| crystal | space group | case | functional | result |
|---|---|---|---|---|
| Cs2Ag2ZnBi2 | No. 12 | temperature: 300 | ML-r2SCAN | isotope-pure κ_ph at T = 300 K, averaged over directions (BTE, r2SCAN) 0.46 W/m·K |
| Sr2Al2Se5 | No. 61 | at 300 K | ML-r2SCAN | isotopically pure lattice thermal conductivity 0.99 W/m·K |